The (001) face of HfNi (space group Cmcm) was studied in ML-r²SCAN, where its surface energy γ equals 2.21 J m-2.
The (11-22) face of Pd2HfIn (space group P63/mmc) was studied in ML-GGA-PBEsol, where its surface energy γ equals 1.73 J m-2.